Neural-network predictions for real and hypothetical materials (not first-principles results)

orthorhombic Cu2Pt7Ni3 in Fmmm
functional: ML-r2SCAN
rigidity modulus: 84 GPa

Pm-3m TbHg(111) on P63/mmc Zr3Al3C5(0001)
functional: ML-r2SCAN+rVV10
remark: this method failed a lab check
interfacial work of separation: 2.34 J/m2